Machine-learning estimates, not calculations

1. rutile SnO2, Ga_Sn-I_O complex: ML-HSE06 (remark: shallow levels aren't counted) transition level below conduction band (+1/0) 1.86 eV
2. β-Ga2O3 (C2/m), titanium on the gallium site next to interstitial gallium: surrogate HSE06 (remark: shallow levels aren't counted) depth of the +3/+1 level below the CBM 0.55 eV
3. wurtzite AlN, Nb on Al's site next to interstitial Na: ML-predicted HSE06 (remark: shallow levels aren't counted) CBM-referenced depth of ε(+2/+1) 2.43 eV
4. monoclinic HfO2 (P21/c), Fe on Hf's site next to interstitial vanadium (V, which isn't a vacancy): estimated hybrid DFT (HSE06) (remark: shallow levels aren't counted) Ec − ε(2−/3−) 0.24 eV
5. corundum (Al2O3), nearest-neighbor pair of Te on the O site and substitutional Ge on the Al sublattice: estimated HSE06 (remark: shallow levels aren't counted) transition level below conduction band (+5/+4) 8.03 eV
6. wurtzite BeO, Fe_Be-Y_Be complex: ML-HSE06 (remark: shallow levels aren't counted) transition level below conduction band (-1/-2) 0.67 eV
7. c-Si, Ge on the Si sublattice as a nearest neighbour of Mg substituting for Si: estimated HSE06 (remark: shallow levels aren't counted) CBM-referenced depth of ε(+1/0) 1.06 eV
8. α-quartz SiO2, Lu on Si's site next to Lu on Si's site: ML-predicted HSE06 (remark: shallow levels aren't counted) E_C − ε(-1/-2) 4.23 eV